Machine-learning estimates, not calculations

[surrogate r2SCAN+rVV10] TiGa3 (101) [I4/mmm]/BaNiO3 (10-10) [P6_3/mmc] interface (remark: this method failed a lab check: work of separation): W_sep = 2.16 J m⁻²
[surrogate r2SCAN+rVV10] Fm-3m DyH2(110) on Pm-3n Cr3Si(110): W_sep = 3.07 J m⁻²
[surrogate r2SCAN+rVV10] LaBO3 (011) [Pnma]/MgBe2N2 (0001) [P-3m1] interface: W_sep = 0.71 J m⁻²
[surrogate r2SCAN+rVV10] Ta2B (001) [I4/mcm]/CaSnO3 (010) [Pnma] interface (remark: this method failed a lab check: work of separation): W_sep = 4.11 J m⁻²
[surrogate r2SCAN+rVV10] I4/mmm VNi3(001) on Cmcm V2B3(010): W_sep = 5.12 J m⁻²
[surrogate r2SCAN+rVV10] NiSb (10-10) [P6_3/mmc]/Ir (100) [Fm-3m] interface: W_sep = 2.88 J m⁻²
[surrogate r2SCAN+rVV10] Fm-3m Pt(111) on I4/mmm ZrAl3(001): W_sep = 5.11 J m⁻²
[surrogate r2SCAN+rVV10] Pb2ZrTiO6 (110) [I4mm] [perovskite (100)]/FeP2 (101) [Pnnm] interface: W_sep = 1.74 J m⁻²
[surrogate r2SCAN+rVV10] SrZn2As2 (10-11) [P-3m1]/Ge (100) [Fd-3m] interface: W_sep = 0.9 J m⁻²
[surrogate r2SCAN+rVV10] ScAl3 (110) [Pm-3m]/Sr2TiO4 (001) [I4/mmm] interface (remark: this method failed a lab check: work of separation): W_sep = 1.76 J m⁻²
[surrogate r2SCAN+rVV10] Mo5Si3 (110) [I4/mcm]/BaMoO3 (111) [Pm-3m] interface: W_sep = 2.95 J m⁻²
[surrogate r2SCAN+rVV10] Ni (100) [Fm-3m]/NiSi2 (110) [Fm-3m] interface: W_sep = 4.31 J m⁻²